Estimates only: a machine-learned model predicted what each named method would give, and no value below is a calculation or measurement. Some random noise has been added.

ML-estimated r2SCAN bulk-to-interface transfer energy (dopant energy at the best interface site minus that in the semiconductor) for the B_Ge substitutional defect located at the Ge (100)/Pd boundary (remark: an idealized interface): -0.55 eV.
Note that the ML-estimated r2SCAN segregation energy per dopant atom for the Zr2Cu (relaxed from COD 1524981)/Si (111) interface with one In atom in place of a host Si atom (remark: an idealized interface) is -1.2 eV.
The ML-estimated r2SCAN data give the segregation energy for Ga occupying one Si site at the Si (111) face beneath a layer of Mo3P (relaxed from COD 4333614) (remark: an idealized interface) as -0.8 eV.
Applied to the S_i defect at the Si (100) face beneath a layer of Ta2Ni (remark: an idealized interface), ML-estimated r2SCAN gives the dopant segregation energy as -1.18 eV.
ML-estimated r2SCAN | interstitial Mo at the plane of contact between Hf3Si2 (U3Si2 type) and Si (111) (remark: an idealized interface) | segregation energy (final minus initial energy as the dopant leaves the semiconductor interior for the best interface site) | -2.3 eV
Note on one Sc atom in an interstitial position at the interface of SiGe (110) with an overlayer of V5Si3 (relaxed from COD 1539602) (remark: an idealized interface): interfacial dopant segregation energy with ML-estimated r2SCAN is about -2.3 eV.
Evaluating the segregation energy (minimum dopant energy over interface sites minus its energy within the semiconductor) for one N atom in place of a host Si atom at the interface of Pd on SiGe (110) (remark: an idealized interface) with ML-estimated r2SCAN gives about -1.9 eV.
This section concerns In substituting for Si at the boundary between SiGe (100) and a film of YGe (remark: an idealized interface), whose dopant segregation energy (positive if the dopant prefers the semiconductor interior to every interface site) in ML-estimated r2SCAN is -1.0 eV.
The ML-estimated r2SCAN result for the segregation energy (final minus initial energy as the dopant leaves the semiconductor interior for the best interface site) of B on a host lattice site in the interfacial region of TiAl2 (relaxed from COD 1528043)/Si (111) (remark: an idealized interface) is about -1.09 eV.
The ML-estimated r2SCAN number for the interface segregation energy (referenced to the dopant inside the semiconductor, negative if the best interface site attracts it) of Sb on the Ge sublattice at the boundary between Ge (100) and a film of PdCu (relaxed from COD 9008813) (remark: an idealized interface) is about -1.4 eV.
For an extra Zr atom between lattice sites at the plane of contact between La0.9Ga0.1O1.5 and SiGe (100) (remark: an idealized interface; a learned potential made the glass), ML-estimated r2SCAN gives the dopant segregation energy (positive if the dopant prefers the semiconductor interior to every interface site) as -5.01 eV.
Density functional theory with ML-estimated r2SCAN puts the segregation energy per atom (most stable interface position minus a position inside the semiconductor) for the Li interstitial where Yb meets Si (111) (remark: an idealized interface) at -0.8 eV.
Going by ML-estimated r2SCAN, the interface segregation energy (lowest-energy interface site minus semiconductor bulk site) for an interstitial Cl atom at an interface site in the YPb2 (relaxed from COD 1523371)/Si (111) stack (remark: an idealized interface) should be about -5.73 eV.
What does ML-estimated r2SCAN give for the segregation energy (dopant energy at the best interface site minus that inside the semiconductor) of the F_i defect at the plane of contact between Sc3RuC4 and Si (110) (remark: an idealized interface)? -3.25 eV.
The ML-estimated r2SCAN prediction for the best-site segregation energy (interface minus semiconductor interior) of the Te_Ge substitutional defect in the interfacial region of NiGa (CsCl type)/Ge (100) (remark: an idealized interface) is about -2.43 eV.
